Estimates, from a fitted model

For each compound: ML-estimated a lattice parameter [Å]; ML-estimated formation enthalpy [eV/at.]; ML-estimated Young's modulus [GPa]; ML-estimated coefficient of thermal conductivity [W/(m K)]
Zr5Al2.6Si0.4 [P63/mcm]: 8.5, -0.55, 160, 6.6
SrMn2 [P6_3/mmc]: 6.19, 0.09, 58, 3.44
H3IO [Pa-3]: 7.3, -0.74, 14, 1.22
CeOIr [P4/nmm]: 4.87, -2.13, 160, 6.4
Sr2Sc2AsH3F18 [P6_3/mmc]: 7.9, -3.19, 41, 1.20
Ca2Cr1.21Re0.79O6 [Fm-3m]: 7.4, -2.64, 220, 3.77
LaCoSiH [P4/nmm]: 4.07, -0.69, 130, 13.1
HoAu3Si7 [R-3c]: 7.3, -0.24, 150, 14.7
Ta3Ag2TeS6 [P-62m]: 5.77, -0.84, 75, 1.14
S7Sn2Yb2 [Fd-3m]: 11.3, -1.26, 77, 1.13
CeVSn3 [P6_3/mmc]: 7.4, -0.49, 100, 1.98
Cl6Cs2KSb [Fm-3m]: 11.2, -1.75, 20, 0.426
Fe0.92Co0.08 [Im-3m]: 5.48, -0.01, 200, 61
NaNiAsS4 [R-3]: 7.9, -0.53, 38, 1.83
TmCoBi [F-43m]: 7.0, -0.52, 110, 2.05
MoCr2AlC2 [P6_3/mmc]: 2.91, -0.20, 270, 12.8